These calculated values have been blurred a little, so none is exact.

Here the (5+/3+) defect level above the top of the valence band for the (C$_{O}$–Mg$_{Ga}$) defect complex in monoclinic Ga$_2$O$_3$ (remark: C_O–Mg_Ga(+5) has rearranged away from the named sites; C_O–Mg_Ga(+5) may not be converged; the host may rearrange around C_O–Mg_Ga(+3); the host may rearrange around C_O–Mg_Ga(+5)) is given by approximate HSE06 as 2.1 eV.
Estimated highest TS energy among impurity hops for diffusion of Hf-site Si via Hf vacancies in monoclinic HfO$_2$ (net charge -4) (approximate r2SCAN): about 4.37 eV.
Modelling Cd on Ga's site next to P on N's site in wurtzite GaN (P63mc) (remark: Cd_Ga–P_N can rearrange into a lower defect) with approximate r2SCAN, one finds that the lowest total energy found for defects 3.23 Å apart minus that of the nearest pair in the -1 charge state is -0.60 eV.
For the interface of In$_{0.5}$Al$_{0.5}$As grown on (001) InP, approximate r2SCAN gives the valence band offset (In$_{0.5}$Al$_{0.5}$As relative to InP) as 0.1 eV.
For reference, the approximate HSE06 binding energy E$_b$ ((N$_{i}$-N$_{i}$) (q = -2) formed from N$_{i}$ (q = -1) + N$_{i}$ (q = -1), energy released on pairing) for the (N$_{i}$–N$_{i}$) defect complex in wurtzite AlN (No. 186) is 0.36 eV.
The entry for a crystalline Mo$_3$Zr electrode on a-ZrO$_2$ (remark: a learned potential made the glass) records the approximate r2SCAN W$_{sep}$ (unrelaxed) as about 3.2 J/m2.
In this work, the Arrhenius activation energy for diffusion for Ru migration by the vacancy mechanism in Ni (Fm-3m, fcc, on Ni's site, paired with a vacancy of Ni) at the approximate r2SCAN level is 2.9 eV.
For a Co$_3$Al electrode on a-ZrO$_2$ (remark: a learned potential made the glass), we find the approximate r2SCAN W$_{sep}$ (unrelaxed) to be 2.2 J/m2.
Evaluating the valence band offset (Ge relative to Si) for the interface of Ge on Si(111) with approximate r2SCAN gives about 0.9 eV.
Estimated (2+/0) defect level above the top of the valence band for the (C$_{O}$–Lu$_{Hf}$) defect complex in monoclinic HfO$_2$ (approximate HSE06): about 3.43 eV.
Checked the approximate r2SCAN W$_{sep}$ (unrelaxed) for a largely disordered RhZr electrode on a-ZrO$_2$, with 4.5 interfacial O atoms per nm² (remark: a learned potential made the glass) and got 3.7 J/m2.
The approximate r2SCAN data give the E$_m$ (3D) for interstitial Cu diffusion in anatase TiO$_2$ (singly positive) as about 0.95 eV.
The short answer is that the approximate HSE06 binding energy E$_b$ (neutral defects, energy released on pairing) for the (Be$_{Ga}$–Li$_{i}$) defect complex in alpha-GaN is 3.6 eV.
For a ZnSnSb$_2$(110) [I-42d]/La$_2$Hf$_2$O$_7$(110) [Fd-3m] junction, we find the approximate r2SCAN+rVV10 with HSE06 band edges valence band offset (ZnSnSb$_2$ relative to La$_2$Hf$_2$O$_7$) to be 3.0 eV.
Approximate HSE06 | H as an interstitial at the interface of Al0.25Ga0.75As on GaAs(001) (1.56×10¹⁴ per cm²) | energy to transfer the dopant from the Al$_{0.25}$Ga$_{0.75}$As interior to the interface | 0.00 eV
For the E$_m$ (3D) of Ti migration by the interstitial mechanism in Sc2O3 (Ia-3, bixbyite, charge +4) (remark: r2SCAN's barrier changed by -0.44 eV from the smaller supercell to the larger, so it may not be converged in the cell's size; In r2SCAN a form with the displaced host atom further from the guest, or the host further rearranged, lies up to 0.1 eV below the lowest compact form), approximate r2SCAN yields 1.42 eV.
